Compound & Symmetry & Case & Theory & Remark & Result \\
\hline
Ruddlesden-Popper K$_3$Zn$_2$F$_7$ & - & Fe incorporated on the Zn sublattice, in the growth that favours it most & ML-r2SCAN with HSE06 band edges & further charges may be stable & formation energy (E$_F$ = E$_g$/2) -0.20 eV \\
titanium(11-20) contact to 1L-WSe$_2$ & - & - & ML-r2SCAN+rVV10 & - & unrelaxed W$_{sep}$ 1.73 J m-2 \\
amorphous hafnium zirconium tantalum oxide (Zr/(Hf+Zr+Ta) = 0.33, Ta/(Hf+Zr+Ta) = 0.1) & - & - & ML-r2SCAN with HSE06's shift & a learned potential made the glass; this method failed a lab check & estimated Tauc optical gap 5.04 eV \\
amorphous Te-S-Ge-P (37 at.% S, 21 at.% Ge and 4 at.% P, balance Te) & - & - & ML-r2SCAN+rVV10 & a learned potential made the glass & dens. 4.08 g/cm^3 \\
Cs$_2$Sb$_2$P$_4$Te & P-1, #2 & - & ML-r2SCAN+rVV10 & - & compression modulus 15.2 GPa \\
Na$_4$TaVSi$_2$O$_{10}$ & C2, #5 & - & ML-r2SCAN+U & - & electron effective mass m* 7.0 m0 \\
platinum(111) contact to 1L-h-BN & - & - & ML-r2SCAN+rVV10 & - & unrelaxed W$_{sep}$ 0.49 J m-2 \\
In0.125Ga0.875As0.4375Sb0.5625/AlP on GaAs(001) & - & - & ML-HSE06 + spin-orbit coupling & this method failed a lab check & CBO (AlP relative to In$_{0.125}$Ga$_{0.875}$As$_{0.4375}$Sb$_{0.5625}$) -0.42 eV \\
CaSn$_3$Te$_4$ & Cm, #8 & - & ML-DFT-r2SCAN & - & compression modulus 31.0 GPa \\
bcc W & - & isolated Cu impurity & ML-DFT-r2SCAN & - & ΔH$_{sol}$ (elemental solute reference) 1.63 eV \\
amorphous Si$_{0.471}$C$_{0.114}$N$_{0.414}$:H (30 at.% H, 2.236 g/cm3) & - & - & ML-r2SCAN+rVV10 & a learned potential made the glass & Young's modulus E 119 GPa \\
La$_2$Sc$_{10}$Nb$_8$N$_{21}$ & P-6m2, #187 & - & ML-DFT-r2SCAN & - & enthalpy of formation -1.77 eV/atom \\
ScGa4N5 & P3m1 & - & ML-DFT-r2SCAN & - & estimated energy band gap 1.91 eV \\
6H silicon carbide (0001)B/trigonal IrGe$_4$(0001) stack & - & - & ML-r2SCAN+rVV10 & this method failed a lab check & work of separation (WoS) 3.37 J m-2 \\
CoO$_2$ & C2, #5 & - & ML-DFT-r2SCAN & without LO-TO splitting & ω$_{max}$(Γ) 730 cm⁻¹ \\
rock salt-structured lithium fluoride (110) with a potassium(110) overlayer & - & - & ML-r2SCAN+rVV10 with HSE06 band edges & - & n-type SBH 4.01 eV \\